Surrogate-model predictions for real and hypothetical materials:

At the ML-HSE06+D3 level, MnRuTeO6 in Cmc21 shows a largest atomic magnetic moment of 4.0 μB.
At the ML-r²SCAN+rVV10 level, monoclinic Na3 Sn1 Te3 in P2_1/c shows a gap to the next-higher conduction band of 0.00 eV.